Rough figures, taken from calculations and perturbed at random

Q: What does approximate r²SCAN give for K interstitial migration in cadmium telluride (+1 charge state)?
A: The migration barrier in all three dimensions is 0.63 eV.

Q: What does approximate r²SCAN give for Co interstitial migration in rhombohedral lithium tantalate in #161 (+3 charge state) (remark: At the highest saddle the closed shell isn't the lowest electronic state; If the spin changes on the way, to 2 unpaired electrons, the barrier in r2SCAN could be as low as 1.93 eV; If the spin changes on the way, to 2 unpaired electrons, the barrier in HSE06 could be as low as 1.76 eV; If the spin changes on the way, to 4 unpaired electrons, the barrier in r2SCAN in the smaller cell could be as low as 2.35 eV)?
A: The migration barrier in all three dimensions is 2.77 eV.

Task: estimate the approximate r²SCAN result for diffusion of the Zr<sub>Ga</sub>-Vac<sub>Ga</sub> complex in gallium arsenide (-2 charge state).
Answer: migration barrier in all three dimensions 2.06 eV

Task: estimate the approximate r²SCAN result for Be interstitial migration in aluminum nitride (+2 charge state) (remark: The lowest form's or the saddle's largest moves, in the smaller cell and then in HSE06, add up to over 0.8 Å, so HSE06's value is less sure).
Answer: (0 0 1) in-plane migration barrier 0.99 eV

Task: estimate the approximate r²SCAN result for diffusion of the Mo<sub>Ti</sub>-Vac<sub>Ti</sub> complex in hcp titanium in #194.
Answer: migration barrier in all three dimensions 0.74 eV

Q: What does approximate r²SCAN give for diffusion of the Ga<sub>Al</sub>-Vac<sub>Al</sub> complex in corundum alumina in #167 (-3 charge state)?
A: The migration barrier in all three dimensions is 2.42 eV.

Q: What does approximate HSE06 give for H interstitial migration in ordered zinc blende Si<sub>0.5</sub>Ge<sub>0.5</sub> in #216 (-1 charge state)?
A: The migration barrier in all three dimensions is 0.71 eV.

Task: estimate the approximate r²SCAN result for Ag interstitial migration in zinc blende boron nitride in #216 (+1 charge state).
Answer: migration barrier in all three dimensions 1.57 eV

Q: What does approximate r²SCAN give for H interstitial migration in zircon-type ZrSiO<sub>4</sub> in #141 (+1 charge state)?
A: The [0 0 1] migration barrier is 0.17 eV.

Task: estimate the approximate HSE06 result for Ni migration by the interstitial mechanism in GaSb in F-43m (zinc-blende, charge 0).
Answer: migration barrier in all three dimensions 0.66 eV

Task: estimate the approximate r²SCAN result for Fe interstitial migration in bixbyite indium oxide in #206 (+3 charge state, unpaired electrons: 5).
Answer: migration barrier in all three dimensions 0.74 eV

Task: estimate the approximate HSE06 result for Zn interstitial migration in tetragonal tin monoxide in #129 (+2 charge state).
Answer: (0 0 1) in-plane migration barrier 0.72 eV

Task: estimate the approximate HSE06 result for Sb interstitial migration in magnesium oxide (-1 charge state).
Answer: migration barrier in all three dimensions 0.8 eV

Task: estimate the approximate r²SCAN result for Cl migration by the interstitial mechanism in SrTiO3 in I4/mcm (tetragonal, charge -1).
Answer: migration barrier in all three dimensions 1.38 eV

Task: estimate the approximate HSE06 result for As interstitial migration in β-silicon nitride in #176 (+1 charge state).
Answer: [0 0 1] migration barrier 0.23 eV

Q: What does approximate r²SCAN give for Ti interstitial migration in diamond-cubic carbon in #227 (neutral)?
A: The migration barrier in all three dimensions is 1.59 eV.

Task: estimate the approximate r²SCAN result for As interstitial migration in zinc telluride (+1 charge state).
Answer: migration barrier in all three dimensions 0.56 eV

Task: estimate the approximate r²SCAN result for diffusion of the Si<sub>Mo</sub>-Vac<sub>Mo</sub> complex in molybdenum.
Answer: migration barrier in all three dimensions 1.38 eV

Q: What does approximate HSE06 give for C migration by the interstitial mechanism in InGaAs2 in P-4m2 (ordered zinc-blende, charge +2)?
A: The (0 0 1) in-plane migration barrier is 1.15 eV.

Task: estimate the approximate r²SCAN result for diffusion of the C<sub>O</sub>-Vac<sub>O</sub> complex in garnet YAG in #230 (neutral).
Answer: migration barrier in all three dimensions 2.44 eV

Task: estimate the approximate r²SCAN result for Sn interstitial migration in indium phosphide (+2 charge state).
Answer: migration barrier in all three dimensions 0.96 eV

Task: estimate the approximate HSE06 result for diffusion of the Cu<sub>Zn</sub>-Vac<sub>Zn</sub> complex in zinc selenide (-3 charge state) (remark: The guest and the vacancy have formal charges of one sign, so they may repel, and be kept together only by the definition).
Answer: migration barrier in all three dimensions 0.99 eV

Task: estimate the approximate r²SCAN result for Sb interstitial migration in zinc blende ZnS in #216 (-1 charge state) (remark: In r2SCAN a form with the displaced host atom further from the guest, or the host further rearranged, lies up to 0.2 eV below the lowest compact form).
Answer: migration barrier in all three dimensions 0.37 eV

Q: What does approximate HSE06 give for Mo migration by the interstitial mechanism in ZnO in P63mc (wurtzite, charge +3, unpaired electrons: 3) (remark: In r2SCAN a form with the displaced host atom further from the guest, or the host further rearranged, lies up to 0.2 eV below the lowest compact form)?
A: The (0 0 1) in-plane migration barrier is 1.58 eV.